Crystal, Space group, Case, Theory, Remark, Result
Cr2O3Rh3, Pmmm, -, ML-r²SCAN, -, modulus of rigidity (G) 98 GPa
Ag2B2Se3Te, C2, -, ML-r²SCAN, -, clamped-ion permittivity ε∞ computed with the r2SCAN functional 9
HfGa4O8, C2/m, hafnium-on-gallium antisite (HfGa), ML-r²SCAN with HSE06 band edges, further charges may be stable, trap level Et − Ev (+/0) 4.6 eV
osmium/InAlAs2(001) Schottky junction, -, -, ML-r²SCAN, -, interfacial energy per unit area (γ_int) 1.8 J/m²
amorphous Y43Al32Sc16Si9 oxide, -, -, ML-r²SCAN, a learned potential made the glass, formation energy -3.5 eV atom⁻¹
bcc W, -, Si as a dilute alloying solute, ML-r²SCAN, -, solution energy E_sol (elemental solute reference) 0.5 eV
RbCuPS3, P21/c, -, ML-r²SCAN+rVV10, -, effective mass of holes 3 m_0
InKAs4, Fdd2, "indium hopping between interstitial positions, ion charge: 3, path: the easiest", ML-r²SCAN on a learned potential's paths, -, migration energy ΔEm 0.5 eV
amorphous silicon magnesium boron oxynitride (Si0.6Mg0.33B0.07O0.39N0.83), -, -, ML-r²SCAN with HSE06's shift, a learned potential made the glass; this method failed a lab check, predicted Tauc band gap 4.7 eV
Au10Mn9Ge8(10-11) surface, R3, -, ML-r²SCAN, -, γ_surf 0.9 J/m²
amorphous hafnium aluminum zirconium silicon oxynitride (Hf0.57Al0.35Zr0.04Si0.04O1.05N0.517), -, -, ML-r²SCAN+rVV10, a learned potential made the glass, E 163 GPa
SmMoSi, P4/nmm, (100) surface, an ML model of the study of adsorption in HSE06 (starting from r²SCAN's structures), -, Ead of O using HSE06 -2.7 eV
PdCoO2(01-12) contact to ferroelectric orthorhombic zirconia(100), -, -, ML-r²SCAN+rVV10 with HSE06 band edges, this method failed a lab check, n-type barrier height 2.1 eV
"a-Ge–Sb–Se (44 at.% Ge, 30 at.% Sb and 26 at.% Se)", -, -, ML-r²SCAN with HSE06's shift, a learned potential made the glass; this method failed a lab check, predicted Tauc band gap 0.3 eV
Ti4BaO8, P-1, "neutral barium vacancy (VBa), Ba-rich", ML-r²SCAN+U, -, formation enthalpy 4.9 eV
amorphous Sb16Ta5Se79, -, -, ML-r²SCAN, a learned potential made the glass, εs 16